Formula  Space group  Method  Result
Zr2Pd2Ba2InAl  #115  ML-r2SCAN  imaginary part of the dielectric constant at a wavelength of 633 nm 14.3
ZnCuSF  #129  ML-r2SCAN  Poisson's ratio 0.354